Estimated by a model fitted to DFT

## Cmcm Ca₃VN₃(001) deposited on C2/m HgCdO₂(111̄)
ML-r2SCAN+rVV10 results
work of separation: 2.6 J/m²

## P6₃/mmc Zr(101̄1) deposited on Pm3̄m BaMoO₃(110)
ML-r2SCAN+rVV10 results
work of separation: 3.1 J/m²